Estimates from a network trained on simulations (not calculations)

Task: estimate the ML-r2SCAN result for Y3Nb3Zn11Rh3F3 in P-6m2.
Answer: reflectivity for light of wavelength 650 nm 54.2 %

Task: estimate the ML-r2SCAN result for Zr3In2Zn3 in No. 189.
Answer: unscreened free-electron (Drude) plasma energy 2.53 eV